# Machine-learning estimates for possibly hypothetical materials

We ran ML-DFT-r2SCAN on the (11-2) surface of BiTaO4 [C2/m] (from the bulk band edges) and found that its EA is 3.3 eV.
We ran ML-r2SCAN+U on the (100) face of V2Mn3Hf4Sr3O18 [No. 3] (from the bulk band edges) and found that its EA is 2.5 eV.
We ran ML-DFT-HSE06 on the (10-1) face of AlLaBaO4 [No. 11] (from the bulk band edges) and found that its EA is -0.2 eV.
We ran ML-DFT-r2SCAN on the (110) surface of Mg4As6ON12 [I-43m] (from the bulk band edges) and found that its EA is 3.9 eV.